Estimates, from a fitted model

For each compound: ML-estimated fundamental band gap [eV]; ML-estimated average atomic volume [Å³]; ML-estimated thermal conductivity [W/(cm K)]
Ge0.29Mn0.71Te | 1.0 26 0.015
AgTiS2 | 0.70 18.0 0.009
CsK2Sb0.78P0.22 | 1.0 39 0.0055
BaTiN2 (P4/nmm) | 1.6 16.1 0.053
YKSiS4 | 3.6 25 0.016
Cs2ZrF2Se2O6 | 4.8 18.6 0.010
HgTb2Te4 (I-4) | 0.9 32 0.0073
Pb7Mo3SO18 | 3.5 16.3 0.009
GdCsSe2 | 3.1 33 0.014
CuSbPbS1.85Se1.15 | 1.0 24 0.0055
Te0.05W0.95O3 | 2.8 13.6 0.072
Ce4S2.85Mo0.15O4 | 2.0 18.9 0.027
Cu0.1656Ag0.0144PdSe2 | 0.40 21 0.023
InKSrS3 | 3.3 28 0.016
In2IO2F | 2.6 19.5 0.030
FeSr5Ba15SbO24 | 2.6 19.1 0.011